Neural-network predictions for materials that may not exist (not calculations)

Mg2Ti3B4 (Pmma), (010) surface; ML-DFT (r2SCAN); adsorption energy of CH3 calculated with the r²SCAN functional: 0.03 eV
LiRu7 (I4/mmm); ML-DFT (r2SCAN); room-temperature resistivity: 18.3 uOhm cm